Within ML-DFT (r2SCAN), amorphous Al2O3 with a Ta3Pb overlayer (remark: a learned potential made the glass) is found to have a work of separation W_sep without relaxation of 0.67 J/m^2.
The neutral C vacancy (VC) in TiTaC2 (#166) (C-rich chemical potentials) was studied in ML-DFT (r2SCAN), where its formation energy equals 0.69 eV.
Al(001) on Al-ended AlB2(0001) (aluminium diboride structure) was studied in ML-r2SCAN+rVV10 (remark: this method failed a lab check), where its work of separation W_sep equals 2.04 J/m^2.
Within ML-r2SCAN+rVV10, cubic TmAu(111) on cubic C(110) (remark: this method failed a lab check) is found to have a work of separation W_sep of 3.48 J/m^2.
Within ML-DFT (r2SCAN), a TiCu/AlGaN2(10-10) Schottky junction is found to have an areal energy density of the interface of -0.64 J/m^2.
a ScIr/Ge(110) Schottky junction was studied in ML-r2SCAN with HSE06 band edges (remark: this method failed a lab check), where its Schottky barrier Φ_n equals 0.39 eV.
a-C:H (13 at.% H, mass density 3.016 g cm⁻³) was studied in ML-r2SCAN+rVV10 (remark: a learned potential made the glass), where its elastic modulus (E) equals 669 GPa.
CsTlCdPdF8 (R-3) (at 300 K) was studied in ML-DFT (r2SCAN), where its isotopically pure lattice thermal conductivity equals 0.83 W m-1 K-1.
Within ML-DFT (r2SCAN), a ScRu/GaP(001) Schottky junction is found to have an areal energy density of the interface of -0.58 J/m^2.
Within ML-DFT (r2SCAN), NaBiSiTe5 (#62) is found to have a predicted band gap E_g of 0.81 eV.
bilayer VMn2S3 was studied in ML-r2SCAN+rVV10 (remark: this method failed a lab check), where its ideal work of separation equals 0.365 J/m^2.
Within ML-DFT (r2SCAN), arsenic in copper at 750 K is found to have a GB segregation free energy of -0.59 eV.